Estimates, from a fitted model

Columns: ML-estimated elastic constant C12 [GPa]; ML-estimated polycrystalline bulk modulus [gigapascals]; ML-estimated mean atomic volume [Å^3]; ML-estimated thermal conductivity [W m⁻¹ K⁻¹]; ML-estimated formation enthalpy [eV/atom]
CrCoPd 130 170 13.0 25.1 -0.01
Ti0.92V0.08 80 100 17.3 11.1 -0.01
Ca2S4W (P-62m) 34 54 22 2.20 -1.58
SnZn2 42 57 21 51 -0.01
C12La21Mn8S7 (Fm-3m) 41 72 22 1.51 -0.98
Si2MnGa 90 130 13.9 10.7 -0.22
Al0.8Co5.056Ni1.264W0.88 160 210 11.5 15.5 -0.15
Fe9Pt10 100 220 13.8 70 -0.23
In1.8Zn0.2O3 130 170 12.8 7.4 -1.90
SrTa2S6 31 44 23 2.07 -1.37
AlSbP2O9 23 41 12.8 3.98 -2.44
Fe0.56Ir0.44 170 230 13.1 26.0 -0.09
Cu0.01Pd0.99 170 190 14.9 72 -0.02
CoNiTi 140 180 12.5 12.8 -0.37
Sr0.5W0.5 33 42 30 21.2 0.33
Cl6K3Tl 11 15 29 0.84 -1.70
Mn2.187Zn0.243Fe0.47Ca0.12Al1.98Si3O12 110 180 9.9 4.09 -2.92
LiScF4 44 75 11.2 5.3 -3.93
Br4Pd 13 15 29 1.69 -0.26
Cd2EuGe2Zn 33 54 22 5.4 -0.37
F2 3.6 4.0 15.2 2.33 -0.22
Li0.25Cs0.75F 15 26 22 0.64 -2.93
AlBa2F5I2 21 33 23 1.25 -3.44
Mn2.392Pd0.208Ga 70 110 13.9 8.9 -0.21